Estimates, from a fitted model

For each compound: ML-estimated atomic volume Ω [Å³]; ML-estimated characteristic Debye temperature [kelvin]; ML-estimated enthalpy of formation [eV/atom]; ML-estimated nanoindentation hardness [GPa]
InP<sub>2</sub>H<sub>6</sub>S<sub>6</sub>N is 16.92 225 -0.34 1.17
NdLuIr<sub>2</sub>PRh is 17.71 258 -1.0 8.2
K<sub>4</sub>Nb<sub>2</sub>CoF<sub>17</sub> is 15.36 266 -3.1 1.72
SnAs<sub>2</sub>H<sub>16</sub>C<sub>6</sub>Cl<sub>2</sub> is 12.06 216 -0.15 1.17
BaWTe<sub>2</sub>O<sub>8</sub> is 15.20 261 -2.0 3.91
CuH<sub>6</sub>Li<sub>4</sub>Se<sub>2</sub>N<sub>6</sub> is 11.38 321 -0.30 1.55
ClO<sub>3</sub> is 15.25 206 -0.12 1.08
K<sub>2</sub>Te<sub>8</sub>Ge<sub>2</sub>Hg<sub>3</sub> is 33.7 123 -0.38 0.98
Li3As3Si2O13 is 10.66 571 -2.2 6.6
Na<sub>3</sub>NdBi<sub>2</sub> is 29.2 196 -0.67 1.50
Ho<sub>4</sub>CPt<sub>2</sub>Ge<sub>4</sub> is 18.90 279 -0.9 4.20
triclinic Li<sub>5</sub>H<sub>6</sub>SI<sub>2</sub>O<sub>2</sub> (P-1) is 15.71 237 -1.1 1.07
KSbS<sub>3</sub> is 27.4 192 -0.66 0.72
BiH<sub>5</sub>BrNF<sub>2</sub> is 13.10 185 -0.9 1.02
Ag1 Ce2 Ir1 O6 (P21/c) is 13.17 315 -2.3 7.3
SnCr<sub>4</sub>O<sub>7</sub> is 10.88 517 -2.2 12.7
Yb<sub>2</sub>PtIn<sub>3</sub> is 23.3 190 -0.76 2.85
ZnH<sub>4</sub>C<sub>6</sub>SBr<sub>3</sub>N<sub>2</sub> is 15.87 195 -0.16 1.73
Ca<sub>2</sub>Sc<sub>2</sub>B<sub>4</sub>O<sub>11</sub> is 10.84 640 -3.3 8.0
HoH<sub>6</sub>Au<sub>3</sub>C<sub>6</sub>N<sub>6</sub>O<sub>3</sub> is 14.39 184 -0.22 1.79
Ge<sub>3</sub>Ni is 16.11 358 -0.15 4.92
Ca<sub>2</sub>TiPdSi<sub>2</sub>O<sub>10</sub> is 12.10 498 -2.9 7.5
Sr<sub>9</sub>Rh<sub>8</sub>O<sub>24</sub> is 12.60 379 -2.0 8.5
V<sub>2.5</sub>Ti<sub>0.5</sub>B<sub>4</sub> is 8.74 996 -0.8 24.3